Estimates from a network trained on simulations for possibly hypothetical materials (not simulated directly)

ML-DFT (r2SCAN) run on trimagnesium dinitride (Mg3N2) in C2/m finished: electron effective mass = 0.23 mₑ
ML-r²SCAN+U run on RbFe2(HNbO4)(NbO4) in P-1 finished: electron effective mass = 15 mₑ